compound & space group & case & theory & formation energy [eV] \\
\hline
CaNi$_{2}$Si & P6$_{3}$/mmc & neutral vacant Ca site, Ca-rich limit & ML-DFT (r2SCAN) & 3.29 \\
SrGe$_{2}$F$_{6}$ & C2/c & neutral vacant Ge site, Ge-rich limit & ML-DFT (r2SCAN) & 3.13 \\
C7H5N4Tl & C2/c & neutral N vacancy, N-rich & ML-DFT (r2SCAN) & 1.85 \\
Cd$_{7}$ZnS$_{8}$ & F-43m & neutral vacant Zn site, Zn-rich limit & ML-r2SCAN+rVV10 & 4.70 \\
SrPtSi3 & I4mm & neutral Sr vacancy, Sr-rich & ML-DFT (r2SCAN) & 3.62 \\
La14Cu5Ge7S10 & P21/m & neutral S vacancy, S-rich & ML-DFT (r2SCAN) & 5.02 \\
YMnFeSi$_{2}$ & I-4m2 & neutral vacant Si site, Si-rich limit & ML-DFT (r2SCAN) & 3.15 \\
Sr3CrN4 & Pmn21 & neutral N vacancy, N-rich & ML-DFT (r2SCAN) & 2.31 \\
YBi$_{2}$ScO$_{6}$ & R3 & neutral vacant O site, O-rich limit & ML-DFT (r2SCAN) & 4.33 \\
V$_{33}$Ge$_{2}$Si$_{13}$ & I422 & neutral vacant vanadium site, V-rich limit & ML-DFT (r2SCAN) & 0.77 \\
Sr$_{8}$Y$_{4}$Ta$_{3}$B$_{15}$ & P2/m & neutral vacant B site, B-rich limit & ML-DFT (r2SCAN) & 2.21 \\
Cr$_{2}$GaCo$_{8}$Au$_{7}$ & I4/mmm & neutral vacant Co site, Co-rich limit & ML-DFT (r2SCAN) & 0.67 \\
InGa$_{3}$N$_{4}$ & Cm & neutral vacant Ga site, Ga-rich limit & ML-DFT (r2SCAN) & 6.88 \\
La2ZnNiS5 & P21 & neutral La vacancy, La-rich & ML-DFT (r2SCAN) & 8.04 \\
LuTi$_{7}$N$_{8}$ & Fm-3m & neutral vacant N site, N-rich limit & ML-DFT (r2SCAN) & 3.05 \\
AgHg$_{2}$GaS$_{4}$ & Pmn2$_{1}$ & neutral vacant Ag site, Ag-rich limit & ML-DFT (r2SCAN) & 1.17 \\
PrMn$_{2}$Ge$_{2}$ & I4/mmm & neutral vacant Mn site, Mn-rich limit & ML-DFT (r2SCAN) & 1.32 \\
MgNiPdF$_{6}$ & P4$_{2}$nm & neutral vacant Ni site, Ni-rich limit & ML-r2SCAN+U & 5.10 \\
Cs$_{3}$KS$_{4}$ & I-42m & neutral vacant K site, K-rich limit & ML-DFT (r2SCAN) & 3.00 \\
PdZrTe & P4/nmm & neutral vacant Pd site, Pd-rich limit & ML-DFT (r2SCAN) & 0.79 \\
CsBS$_{2}$ & R-3c & neutral vacant S site, S-rich limit & ML-r2SCAN+rVV10 & 3.62 \\
Gd$_{7}$Ti$_{5}$O$_{20}$ & Pmc2$_{1}$ & neutral vacant O site, O-rich limit & ML-DFT (r2SCAN) & 5.76 \\
PtBa & R-3m & neutral vacant Ba site, Ba-rich limit & ML-DFT (r2SCAN) & 3.29 \\
HfPtZn$_{2}$ & Cmcm & neutral vacant Zn site, Zn-rich limit & ML-DFT (r2SCAN) & 1.25 \\